Approximate values from a learned model for materials that may not exist (not calculations):

When Mo alloyed with O (T = 650 K) is calculated with ML-DFT (r2SCAN), the grain boundary segregation free energy is -2.67 eV.

When Mo alloyed with V (T = 900 K) is calculated with ML-DFT (r2SCAN), the grain boundary segregation free energy is -0.02 eV.

We ran ML-DFT (r2SCAN) on Pt alloyed with Y (T = 750 K) and found that its grain boundary segregation free energy is -0.69 eV.

We ran ML-DFT (r2SCAN) on Mo alloyed with Cl (T = 700 K) and found that its grain boundary segregation free energy is -2.23 eV.

We ran ML-DFT (r2SCAN) on Cu alloyed with Ga (T = 500 K) and found that its grain boundary segregation free energy is -0.23 eV.

When I in Ag at 800 K is calculated with ML-DFT (r2SCAN), the grain boundary segregation free energy is -0.60 eV.

When Mo alloyed with Zr (T = 900 K) is calculated with ML-DFT (r2SCAN), the grain boundary segregation free energy is -0.58 eV.

We ran ML-DFT (r2SCAN) on Ni alloyed with Tc (T = 500 K) and found that its grain boundary segregation free energy is -0.22 eV.

When Ir alloyed with Au (T = 550 K) is calculated with ML-DFT (r2SCAN), the grain boundary segregation free energy is -0.71 eV.

We ran ML-DFT (r2SCAN) on Al alloyed with Pd (T = 400 K) and found that its grain boundary segregation free energy is -0.40 eV.

We ran ML-DFT (r2SCAN) on As solute in hcp Co at 550 K and found that its grain boundary segregation free energy is -0.51 eV.

We ran ML-DFT (r2SCAN) on Au in Cu at 400 K and found that its grain boundary segregation free energy is -0.34 eV.

When Ir alloyed with C (T = 600 K) is calculated with ML-DFT (r2SCAN), the grain boundary segregation free energy is -1.21 eV.

We ran ML-DFT (r2SCAN) on Zr in Ta at 400 K and found that its grain boundary segregation free energy is -0.55 eV.

We ran ML-DFT (r2SCAN) on Au alloyed with Zr (T = 800 K) and found that its grain boundary segregation free energy is -0.18 eV.

We ran ML-DFT (r2SCAN) on Ta in Pd at 500 K and found that its grain boundary segregation free energy is -0.06 eV.

We ran ML-DFT (r2SCAN) on Hf in Ag at 600 K and found that its grain boundary segregation free energy is -0.09 eV.

We ran ML-DFT (r2SCAN) on Ir alloyed with Sb (T = 900 K) and found that its grain boundary segregation free energy is -1.01 eV.

We ran ML-DFT (r2SCAN) on Cu alloyed with Sn (T = 400 K) and found that its grain boundary segregation free energy is -0.63 eV.

We ran ML-DFT (r2SCAN) on Cu alloyed with Y (T = 750 K) and found that its grain boundary segregation free energy is -1.42 eV.

We ran ML-DFT (r2SCAN) on Ni alloyed with F (T = 750 K) and found that its grain boundary segregation free energy is -1.43 eV.

When W alloyed with Pd (T = 600 K) is calculated with ML-DFT (r2SCAN), the grain boundary segregation free energy is -1.51 eV.

When Ti in Ru at 600 K is calculated with ML-DFT (r2SCAN), the grain boundary segregation free energy is -0.28 eV.

We ran ML-DFT (r2SCAN) on Co alloyed with Hg (T = 450 K) and found that its grain boundary segregation free energy is -0.73 eV.

We ran ML-DFT (r2SCAN) on Au alloyed with Nb (T = 700 K) and found that its grain boundary segregation free energy is -0.19 eV.

When Ag alloyed with K (T = 600 K) is calculated with ML-DFT (r2SCAN), the grain boundary segregation free energy is -0.82 eV.

When Cu alloyed with S (T = 700 K) is calculated with ML-DFT (r2SCAN), the grain boundary segregation free energy is -0.96 eV.

When Co alloyed with Rh (T = 650 K) is calculated with ML-DFT (r2SCAN), the grain boundary segregation free energy is -0.23 eV.

We ran ML-DFT (r2SCAN) on Cr in Pt at 400 K and found that its grain boundary segregation free energy is 0.05 eV.

We ran ML-DFT (r2SCAN) on Ti alloyed with P (T = 500 K) and found that its grain boundary segregation free energy is -0.68 eV.

We ran ML-DFT (r2SCAN) on Ti alloyed with Mg (T = 550 K) and found that its grain boundary segregation free energy is -0.17 eV.

When Ti alloyed with Rh (T = 550 K) is calculated with ML-DFT (r2SCAN), the grain boundary segregation free energy is -0.51 eV.